Every entry in this file is a machine-learned estimate of what the listed functional would return, not a calculated or measured result. Some random noise has been added.

Q: What is the surrogate r2SCAN segregation energy (final minus initial energy as the dopant leaves the semiconductor interior for the best interface site) for a substitutional P atom at the junction of alpha-FeSi2 and Ge(001) (remark: an idealized interface)? A: -1.7 eV.
For the 1NN complex of Mo at an interstitial site with substitutional In on the Ce site in CeO2 (Fm-3m), the pairing energy (isolated neutral defects minus neutral pair, positive if bound) at the surrogate HSE06 level of theory is about 1.3 eV.
The surrogate HSE06 functional places the pair binding energy (neutral charge states, negative if unbound) for one As atom in place of a host Zr atom with Au on the Hf sublattice as its nearest neighbour in HfZrO4 (Pc) at 4.0 eV.
In the case of the vacancy-centred SAl3V cluster in germanium, the total binding energy (energy released on assembling the neutral cluster from isolated neutral defects) from surrogate HSE06 is 4.0 eV.
Going by surrogate r2SCAN, the bulk-to-interface segregation energy for the Pt interstitial where amorphous Ga0.9Al0.1O1.5 meets Si(001) (remark: an idealized interface; a learned potential made the glass) should be -0.21 eV.
For the nearest-neighbour configuration of the Zn_i defect and a vacancy left by a missing N atom in orthorhombic Si2N2O, the binding energy (cost of moving the two defects far apart, all species neutral) at the surrogate HSE06 level of theory is 3.51 eV.
Density functional theory with surrogate HSE06 puts the pair binding energy (neutral charge states, negative if unbound) for interstitial Zn as a nearest neighbour of a substitutional Mn atom in Si at 2.0 eV.
Turning to substitutional As on the Mg site and the V_O defect on neighbouring sites in MgO (remark: all defects neutral), the surrogate HSE06 pair binding energy amounts to 2.76 eV.
Surrogate r2SCAN puts the segregation energy (final minus initial energy as the dopant leaves the semiconductor interior for the best interface site) for an interface between Ca (fcc) and SiGe(110) containing one Fe atom in an interstitial position (remark: an idealized interface) at about -1.3 eV.
The relaxed separation work (lower of the values for leaving the impurity on the film or on the substrate) for CoAl(110) on TiO2(101) (rutile structure) with 1.3e15 atoms/cm² of C where the two meet (remark: this method failed a lab check: a work of adhesion's change between two substrates), according to surrogate r2SCAN+rVV10, is 0.4 J/m2.
The surrogate r2SCAN prediction for the segregation energy (negative when the best interface site is more stable than a site inside the semiconductor) of Te at a site normally held by Ge at the interface of ScSi on Ge(001) (remark: an idealized interface) is about -2.67 eV.
Based on surrogate HSE06, the neutral-state binding energy for the Fe interstitial directly beside an extra O atom between lattice sites in germanium is estimated at 0.5 eV.
